Machine-learning estimates for known or invented materials (not first-principles results):

ML-HSE06 + SOC gives Al0.125Ga0.875As/GaSb on GaP(110) (remark: this method failed a lab check) a conduction band discontinuity ΔEc (positive if higher in the second layer) of -0.34 eV.

ML-HSE06 + SOC gives the Ge0.28125Si0.71875/Ge0.25Si0.75 heterojunction, strained to Ge (110) (remark: this method failed a lab check) a conduction band discontinuity ΔEc (positive if higher in the second layer) of -0.02 eV.

ML-HSE06 + SOC gives the Al0.8125In0.1875N/In0.0625Al0.1875Ga0.75N heterojunction, strained to AlN (0001) (remark: this method failed a lab check) a conduction band discontinuity ΔEc (positive if higher in the second layer) of -0.23 eV.

ML-HSE06 + SOC predicts that the Al0.8125In0.1875As/GaP0.1875As0.8125 heterojunction, strained to GaP (001) (remark: this method failed a lab check) has a conduction band discontinuity ΔEc (positive if higher in the second layer) of 0.48 eV.